A machine-learned model estimated all of the following values to approximate the stated functional; they are not calculations or measurements. Some random noise has been added.

For Ga2O3 (C2/m) containing a single N atom replacing O and Ti on the Ga sublattice as nearest neighbours, ML-estimated HSE06 gives the defect binding energy (pair and separate parts all uncharged, positive means bound) as 2.31 eV.
With the ML-estimated r2SCAN functional, the work of adhesion (energy per area to part the interface into relaxed surfaces, leaving the impurity where the energy is lower) for calcium hexaboride-type LaB6(111) coated with Mg(0001), with N at a dose of 1.1e15 cm^-2 at the boundary (remark: not checked against measurements) works out to 2.1 J/m2.
[ML-estimated r2SCAN] The segregation energy per atom (most stable interface position minus a position inside the semiconductor) for In substituting for Si at the interface between LaGe and Si(001) (remark: an idealized interface) is about -1.5 eV.
ML-estimated r2SCAN predicts the segregation energy (dopant energy at the best interface site minus that inside the semiconductor) for Zn at a site normally held by Si at the interface of Si(111) with an overlayer of ScSi (remark: an idealized interface) to be about -2.1 eV.
At the ML-estimated r2SCAN level, the work of separation (relaxed, with the impurity staying on whichever surface gives the lower energy) for X2 oxyorthosilicate-type Y2SiO5(001) coated with Cr(110), with 6.9 O atoms per square nanometre at the boundary (remark: not checked against measurements) is about 1.1 J/m².
With the ML-estimated r2SCAN+rVV10 functional, the impurity-modified work of separation for Ag(111) in contact with Ta-ended aluminium diboride-type TaB2(0001) across an interface containing an amount of Ti equivalent to 1/2 ML (remark: this method has passed no lab check, and failed one on pairs that react) works out to 3.94 J/m2.
If ML-estimated HSE06 is used for a pair of adjacent defects in rutile SnO2 comprising the Y_Sn substitutional defect and the Sn monovacancy (remark: all defects neutral), the resulting binding energy is -0.5 eV.
The ML-estimated HSE06 value of the total complex binding energy (summed formation energies of the neutral constituents minus that of the neutral cluster) for a dopant-vacancy complex of composition Ga2Se2V in germanium is 5.4 eV.
